Estimates for ideal, clean interfaces

| Formula | Functional | Remark | Result |
|---|---|---|---|
| P4₂/mnm RuO₂(101) covered by Pnma Cr₃C(001) | ML-predicted r2SCAN+rVV10 | - | work of separation per unit area 5.24 J/m^2 |
| Fm3̄m SrF₂(110) covered by Pnma CaSnO₃(010) | ML-predicted r2SCAN+rVV10 | - | work of separation per unit area 0.93 J/m^2 |
| Pm3̄m Na₃OCl(110) covered by I4̄ Ni₃P(110) | ML-predicted r2SCAN+rVV10 | this method failed a lab check: work of separation | work of separation per unit area 0.87 J/m^2 |
| I41/amd YSi2(101) on F-43m SiC(100) | ML-predicted r2SCAN+rVV10 | this method failed a lab check: work of separation | work of separation per unit area 4.02 J/m^2 |
| I4̄3d Y₂C₃(110) covered by Pm3̄m ScPt(110) | ML-predicted r2SCAN+rVV10 | - | work of separation per unit area 1.97 J/m^2 |
| P3̄m1 PtSe₂(0001) covered by I4/mmm TaNi₂(001) | ML-predicted r2SCAN+rVV10 | - | work of separation per unit area 1.9 J/m^2 |
| Fm3̄m NdSe(100) covered by Pm3̄m LaB₆(111) | ML-predicted r2SCAN+rVV10 | - | work of separation per unit area 1.24 J/m^2 |
| P2₁3 RuSi(100) covered by Pm3̄n V₃Sn(100) | ML-predicted r2SCAN+rVV10 | this method failed a lab check: work of separation | work of separation per unit area 4.54 J/m^2 |
| Cmc2₁ Zn₂PN₃(100) covered by Pm3̄m TmTl(100) | ML-predicted r2SCAN+rVV10 | this method failed a lab check: work of separation | work of separation per unit area 2.49 J/m^2 |
| Pmn2₁ Cu₂CdSiS₄(110) covered by I4₁/amd TbPO₄(110) | ML-predicted r2SCAN+rVV10 | - | work of separation per unit area 0.59 J/m^2 |
| P2/c YTaO₄(010) covered by P3̄m1 Nd₂O₂S(0001) | ML-predicted r2SCAN+rVV10 | - | work of separation per unit area 1.24 J/m^2 |
| Cmcm MgTi₂O₅(001) covered by P6₃/mmc Re(0001) | ML-predicted r2SCAN+rVV10 | this method failed a lab check: work of separation | work of separation per unit area 1.86 J/m^2 |
| I4₁/a CaMoO₄(001) covered by Fm3̄m NaF(100) | ML-predicted r2SCAN+rVV10 | - | work of separation per unit area 0.37 J/m^2 |
| Fm3̄m SrF₂(111) covered by F4̄3m AlAs(111)A | ML-predicted r2SCAN+rVV10 | - | work of separation per unit area 1.12 J/m^2 |
| Fm-3m Ir(110) on P4/mmm MnIr(112) | ML-predicted r2SCAN+rVV10 | - | work of separation per unit area 6.26 J/m^2 |
| R3̄m Sr₃V₂O₈(011̄2) covered by R3̄m Ba₃As₂O₈(011̄2) | ML-predicted r2SCAN+rVV10 | - | work of separation per unit area 1.75 J/m^2 |
| Pn3̄m SiC₂N₄(110) covered by I4/m Hf₅Te₄(100) | ML-predicted r2SCAN+rVV10 | this method failed a lab check: work of separation | work of separation per unit area 0.81 J/m^2 |
| P4̄m2 Si₃Ge(112) [diamond structure (110)] covered by Cmcm ZrSi₂(001) | ML-predicted r2SCAN+rVV10 | this method failed a lab check: work of separation | work of separation per unit area 1.95 J/m^2 |
| Pca2₁ ZrO₂(110) covered by I4̄2d CuInTe₂(110) | ML-predicted r2SCAN+rVV10 | - | work of separation per unit area 0.63 J/m^2 |
| Fm3̄m ThN(111) covered by Pbcn Mo₂C(101) | ML-predicted r2SCAN+rVV10 | - | work of separation per unit area 3.79 J/m^2 |
| Zn(0001)/LaPO₄(010) | ML-predicted r2SCAN+rVV10 | this method failed a lab check: a work of adhesion's change between two substrates | interface separation energy 0.38 J/m^2 |
| R3̄m RbTmO₂(101̄1) covered by Fm3̄m CoSi₂(111) | ML-predicted r2SCAN+rVV10 | this method failed a lab check: work of separation | work of separation per unit area 0.64 J/m^2 |
| I4/mcm Hf₂Ge(112) covered by Pm3̄m PrCd(111) | ML-predicted r2SCAN+rVV10 | - | work of separation per unit area 2.87 J/m^2 |
| Rh(001)/YF₃(010) | ML-predicted r2SCAN+rVV10 | this method failed a lab check: a work of adhesion's change between two substrates | interface separation energy 0.58 J/m^2 |